Within ML-HSE06+SOC, the In0.4375Ga0.5625As0.3125Sb0.6875/Al0.125Ga0.875As0.875Sb0.125 interface grown on GaAs(001) (remark: this method failed a lab check) is found to have a conduction band offset Ec(Al0.125Ga0.875As0.875Sb0.125) − Ec(In0.4375Ga0.5625As0.3125Sb0.6875) of 0.2 eV.
the In0.25Ga0.75As/CdS0.875Se0.125 interface grown on InP(001) was studied in ML-HSE06+SOC (remark: this method failed a lab check), where its conduction band offset Ec(CdS0.875Se0.125) − Ec(In0.25Ga0.75As) equals 0.0 eV.
the In0.6875Ga0.3125As0.8125P0.1875/In0.75Al0.0625Ga0.1875As interface grown on InP(001) was studied in ML-HSE06+SOC (remark: this method failed a lab check), where its conduction band offset Ec(In0.75Al0.0625Ga0.1875As) − Ec(In0.6875Ga0.3125As0.8125P0.1875) equals 0.0 eV.
Within ML-HSE06+SOC, the In0.125Al0.875Sb/AlAs0.0625Sb0.9375 interface grown on AlAs0.25Sb0.75(001) (remark: this method failed a lab check) is found to have a conduction band offset Ec(AlAs0.0625Sb0.9375) − Ec(In0.125Al0.875Sb) of 0.0 eV.
InAs/In0.6875Ga0.3125As on InP(001) was studied in ML-HSE06+SOC (remark: this method failed a lab check), where its conduction band offset Ec(In0.6875Ga0.3125As) − Ec(InAs) equals 0.1 eV.
the In0.0625Al0.9375N/In0.125Al0.8125Ga0.0625N interface grown on AlN(10−10) was studied in ML-HSE06+SOC (remark: this method failed a lab check), where its conduction band offset Ec(In0.125Al0.8125Ga0.0625N) − Ec(In0.0625Al0.9375N) equals -0.4 eV.
Within ML-HSE06+SOC, the In0.4375Al0.5625As/In0.3125Al0.1875Ga0.5P interface grown on GaAs(001) (remark: this method failed a lab check) is found to have a conduction band offset Ec(In0.3125Al0.1875Ga0.5P) − Ec(In0.4375Al0.5625As) of 0.0 eV.
the In0.25Ga0.75As0.75Sb0.25/Zn0.5625Cd0.4375Se interface grown on InP(001) was studied in ML-HSE06+SOC (remark: this method failed a lab check), where its conduction band offset Ec(Zn0.5625Cd0.4375Se) − Ec(In0.25Ga0.75As0.75Sb0.25) equals 0.1 eV.
In0.5625Al0.1875Ga0.25As0.75Sb0.25/InP on AlSb(001) was studied in ML-HSE06+SOC (remark: this method failed a lab check), where its conduction band offset Ec(InP) − Ec(In0.5625Al0.1875Ga0.25As0.75Sb0.25) equals 0.1 eV.
the Si0.75Ge0.125Sn0.125/Si0.8125Ge0.1875 interface grown on Si(001) was studied in ML-HSE06+SOC (remark: this method failed a lab check), where its conduction band offset Ec(Si0.8125Ge0.1875) − Ec(Si0.75Ge0.125Sn0.125) equals 0.1 eV.
Within ML-HSE06+SOC, In0.0625Ga0.9375N/ZnO on GaN(10−10) (remark: this method failed a lab check) is found to have a conduction band offset Ec(ZnO) − Ec(In0.0625Ga0.9375N) of -0.2 eV.
Within ML-HSE06+SOC, InP/InAs0.0625P0.625Sb0.3125 on InP(001) (remark: this method failed a lab check) is found to have a conduction band offset Ec(InAs0.0625P0.625Sb0.3125) − Ec(InP) of -0.1 eV.